Values estimated by a neural network for real and hypothetical materials (not calculations):

When the NaI (110)/AgScO2 (0001) interface is calculated with ML-r2SCAN+rVV10 with HSE06 band edges, the valence offset (film less substrate) is -0.79 eV.
We ran ML-r2SCAN on amorphous Zr92C8 at 2.364 g/cm³ (remark: a learned potential made the glass) and found that its static dielectric constant is 17.2.